Wherever a method is named below, the value is a machine-learned estimate of what it would give, not a calculation or measurement. Some random noise has been added.

The interfacial work of separation for Pd(001) deposited over O at a dose of 8.8e14 cm^-2 on polar orthorhombic hafnia-type HfO2(210) (remark: not checked against measurements), according to surrogate r2SCAN, is about 0.85 J/m².
Method: surrogate r2SCAN; property: bulk-to-interface transfer energy (dopant energy at the best interface site minus that in the semiconductor); structure: a single S interstitial at the buried interface of Gd-covered Si(001) (remark: an idealized interface); value: -6.49 eV.
Going by surrogate HSE06, the defect binding energy (pair and separate parts all uncharged, positive means bound) for the nearest-neighbour configuration of La on the Si sublattice and the Sc_i defect in SiGe, ordered as zinc blende (the real alloy is random) should be 2.55 eV.
Note that the surrogate HSE06 pairwise binding energy for La on the Zn sublattice and substitutional C on the S site in adjacent positions in the ZnS lattice (remark: all defects neutral) is about 3.90 eV.
With surrogate r2SCAN, the relaxed separation energy per unit area for the interface between Na(110) and TaN-ended ε-TaN-type TaN(0001) containing 10.7 B atoms per square nanometre (remark: not checked against measurements) is 1.7 J/m².
Turning to substitutional Se placed at the Ta2AlC-on-Si(001) interface (remark: an idealized interface), the surrogate r2SCAN segregation energy (dopant energy at the best interface site minus that inside the semiconductor) amounts to -2.2 eV.
In surrogate r2SCAN, the interfacial work of separation (both surfaces relaxed, impurity retained by the one that binds it more strongly) associated with the Cr(110)/rock salt-type TaN(110) junction incorporating B at 7.3 atoms per nm² (remark: not checked against measurements) is 4.31 J/m2.
When one Co atom in an interstitial position trapped by the dopant-decorated vacancy SnV in silicon is treated with surrogate HSE06, the neutral-interstitial binding energy is about 3.2 eV.
For an extra Zr atom between lattice sites adjacent to substitutional Ag on the Zn site in wurtzite ZnO, the surrogate HSE06 pairing energy (isolated neutral defects minus neutral pair, positive if bound) is 3.1 eV.
Our surrogate HSE06 estimate of the pair stabilization energy (energy saved by combining two neutral defects into a neutral complex) for the 1NN complex of one Pd atom in an interstitial position with Au on the Ge sublattice in SiGe (F-43m) is about 1.5 eV.
The interfacial work of separation for RuAl(110) in contact with MnP-type NiGe(011) across an interface containing B at a dose of 4.9e14 cm^-2 (remark: this method has passed no lab check, and failed one on pairs that react), according to surrogate r2SCAN+rVV10, is 3.18 J/m2.
Applied to the Ag interstitial trapped by a vacancy with three In on neighbouring lattice sites in Ge (Fd-3m), surrogate HSE06 gives the interstitial binding energy (relative to the existing neutral cluster and a distant neutral interstitial, positive if bound) as 2.03 eV.
In the surrogate HSE06 description of Ga at a site normally held by Si paired with substitutional Au on the Si site at nearest-neighbour distance in silicon, the association energy (energy released on pairing, with all species neutral) is 0.54 eV.
